β-MgH₂ (Pa-3); ML-DFT (r2SCAN); mean electron effective mass: 0.5 electron masses
Bi₂AgTaS₆ (bismuth silver tantalum sulfide) (P2₁/m); ML-DFT (r2SCAN); bulk modulus: 33 GPa